Surrogate-model predictions

With surrogate r2SCAN+rVV10, we obtain for a NiGe (001) (Pnma)/Ni$_5$Ge$_3$ (110) (C2) junction a separation work of 3.15 J/m².

Calculations on a Be (0001) (P6$_3$/mmc)/TaSi$_2$ (0001) (P6$_4$22) junction with surrogate r2SCAN+rVV10 yield a separation work of 3.11 J/m².

Calculations on an Al (111) (Fm$\bar{3}$m)/InSe (0001) (P$\bar{6}$m2) junction with surrogate r2SCAN+rVV10 (remark: this method failed a lab check: work of separation) yield a separation work of 0.37 J/m².

With surrogate r2SCAN+rVV10, we obtain for a ZrGe (110) (Pnma)/Ba$_3$SnO (110) (Pm$\bar{3}$m) junction a separation work of 1.42 J/m².

Calculations on a CoGe$_2$ (110) (Cmce)/SrAg$_5$ (10$\bar{1}$0) (P6/mmm) junction with surrogate r2SCAN+rVV10 yield a separation work of 1.96 J/m².

With surrogate r2SCAN+rVV10, we obtain for a Cu$_3$Ge (001) (Pmmn)/NdPO$_4$ (010) (P2$_1$/c) junction (remark: this method failed a lab check: work of separation) a separation work of 0.56 J/m².

Calculations on the Ag (001)/Ta$_2$C (0001) (anti-CdI2 type) interface with surrogate r2SCAN+rVV10 (remark: this method has passed no lab check, and failed one on pairs that react) yield an ideal work of separation (W$_{sep}$) of 3.27 J/m².

Calculations on I4/mmm Pt2Si(100) on Pm-3m ScAl3(111) with surrogate r2SCAN+rVV10 yield a separation work of 3.09 J/m².

With surrogate r2SCAN+rVV10, we obtain for a LiRhO$_2$ (0001) (R$\bar{3}$m)/FeAs$_2$ (001) (Pnnm) junction a separation work of 1.12 J/m².

With surrogate r2SCAN+rVV10, we obtain for a NbAs (101) (I4$_1$md)/Mg (0001) (P6$_3$/mmc) junction a separation work of 2.02 J/m².

With surrogate r2SCAN+rVV10, we obtain for a CuSe$_2$ (001) (Pnnm)/ZrB$_2$ (11$\bar{2}$0) (P6/mmm) junction a separation work of 2.66 J/m².

With surrogate r2SCAN+rVV10, we obtain for a PdGe (011) (Pnma)/Co$_2$Si (100) (Pnma) junction a separation work of 3.34 J/m².

Calculations on a Sb (0001) (R$\bar{3}$m)/TlCl (100) (Pm$\bar{3}$m) junction with surrogate r2SCAN+rVV10 (remark: this method failed a lab check: work of separation) yield a separation work of 0.25 J/m².

Calculations on a ScNbO$_4$ (010) (P2/c)/SiO$_2$ (001) (I$\bar{4}$2d) junction with surrogate r2SCAN+rVV10 yield a separation work of 2.48 J/m².

With surrogate r2SCAN+rVV10, we obtain for a CoB (001) (Pnma)/Nb$_2$C (100) (Pnma) junction a separation work of 5.49 J/m².

With surrogate r2SCAN+rVV10, we obtain for a Nb$_2$GaC (0001) (P6$_3$/mmc)/Al (100) (Fm$\bar{3}$m) junction a separation work of 4.08 J/m².

With surrogate r2SCAN+rVV10, we obtain for a C (110) (Fd$\bar{3}$m)/Ba$_2$BiSbO$_6$ (10$\bar{1}$4) (R$\bar{3}$) junction a separation work of 1.96 J/m².

Calculations on an Ag (110) (Fm$\bar{3}$m)/KErS$_2$ (10$\bar{1}$4) (R$\bar{3}$m) junction with surrogate r2SCAN+rVV10 (remark: this method failed a lab check: work of separation) yield a separation work of 0.95 J/m².

With surrogate r2SCAN+rVV10, we obtain for a Hf (0001) (P6$_3$/mmc)/La (0001) (P6$_3$/mmc) junction a separation work of 2.5 J/m².

Calculations on Pm-3n W(111) on Fd-3m Bi2Ir2O7(111) with surrogate r2SCAN+rVV10 yield a separation work of 4.63 J/m².

With surrogate r2SCAN+rVV10, we obtain for a LuVO$_4$ (110) (I4$_1$/amd)/Li$_2$PdO$_2$ (011) (Immm) junction a separation work of 0.48 J/m².

With surrogate r2SCAN+rVV10, we obtain for a Mn$_2$Au (001) (I4/mmm)/NbRu (111) (P4/mmm) junction a separation work of 4.06 J/m².

Calculations on a ZrSiS (001) (P4/nmm)/Rb$_2$Se$_3$ (010) (Cmc2$_1$) junction with surrogate r2SCAN+rVV10 (remark: this method failed a lab check: work of separation) yield a separation work of 0.33 J/m².

With surrogate r2SCAN+rVV10, we obtain for the Ga (010)/Ta-terminated TaN (0001) (tungsten carbide structure) interface (remark: this method has passed no lab check, and failed one on pairs that react) an ideal work of separation (W$_{sep}$) of 4.02 J/m².

Calculations on a W (110) (Im$\bar{3}$m)/V (111) (Im$\bar{3}$m) junction with surrogate r2SCAN+rVV10 yield a separation work of 5.74 J/m².

Calculations on the Sc (0001)/YSi (111) (CrB type) interface with surrogate r2SCAN+rVV10 (remark: this method has passed no lab check, and failed one on pairs that react) yield an ideal work of separation (W$_{sep}$) of 2.45 J/m².

Calculations on a Cd (0001) (P6$_3$/mmc)/TaB$_2$ (10$\bar{1}$1) (P6/mmm) junction with surrogate r2SCAN+rVV10 yield a separation work of 1.42 J/m².

With surrogate r2SCAN+rVV10, we obtain for a TiTc (111) (Pm$\bar{3}$m)/Mo (110) (Im$\bar{3}$m) junction a separation work of 4.96 J/m².

Calculations on a Ni (100) (Fm$\bar{3}$m)/Cr$_2$AlC (10$\bar{1}$0) (P6$_3$/mmc) junction with surrogate r2SCAN+rVV10 yield a separation work of 3 J/m².

With surrogate r2SCAN+rVV10, we obtain for the NiAl (110)/NiSi$_2$ (111) (fluorite type) interface (remark: this method has passed no lab check, and failed one on pairs that react) an ideal work of separation (W$_{sep}$) of 2.47 J/m².

Calculations on a Ti$_5$Te$_4$ (110) (I4/m)/BaAg$_2$ (011) (Imma) junction with surrogate r2SCAN+rVV10 yield a separation work of 0.74 J/m².

Calculations on P63/mmc Cr2AlC(10-10) on Pm-3m PaIr3(110) with surrogate r2SCAN+rVV10 yield a separation work of 3.49 J/m².